ML-r2SCAN gives Lu2HfO5 (space group Cmcm) (remark: without LO-TO splitting) a highest Γ-point phonon frequency of 721 cm-1.
ML-r²SCAN with HSE06 band edges gives the ReO3/ZnO(000-1) interface (remark: this method failed a lab check) an n-SBH of 2.2 eV.
ML-r²SCAN+rVV10 gives amorphous Se0.59Ge0.21Te0.2 (remark: a learned potential made the glass) a ρ of 4.5 g/cm^3.
ML-r2SCAN gives Ca3ScTe4 (space group Pm-3m) a G of 30 GPa.
ML-r2SCAN predicts that V_{Sn}× in CoIrSn (space group Pnma, #62) (Sn-rich) has an energy of formation of 1.9 eV.
ML-r2SCAN gives NbSnSb (space group Fmmm) a plasma energy of 2.6 eV.
ML-r2SCAN predicts that a dilute Co solute in Sr (space group Im-3m) has a ΔH_sol (elemental solute reference) of 1.4 eV.
ML-HSE06 gives CaSi2Tl2 (space group P-3m1, #164) an estimated VBM–CBM gap of 0.0 eV.